Estimates from a network trained on simulations for materials that may not exist.

formula & symmetry & theory & ε(0) \\
\hline
Zr$_{9}$VO$_{20}$ & P1 & ML-r²SCAN+U and HSE06 & 21.2 \\
K$_{2}$Na$_{6}$In$_{8}$Se$_{3}$S$_{9}$ & P2$_{1}$/c & ML-r²SCANh & 12.3 \\
CeFeTeO6 & P-31c & ML-r²SCAN+U and HSE06 & 17.3 \\
YIn$_{2}$(BO$_{3}$)$_{3}$ & P$\bar{3}$c1 & ML-r²SCAN & 10.2 \\
BeCo3Al8O16 & P63mc & ML-r²SCAN+U and HSE06 & 8.8 \\
Pb$_{2}$ZrTiSe$_{6}$ & P4mm & ML-r²SCANh & 82 \\
W$_{3}$Se$_{2}$S$_{4}$ & P3m1 & ML-r²SCAN and r²SCAN+rVV10 & 10.7 \\
CuAuS & Cmcm & ML-r²SCAN & 11.3 \\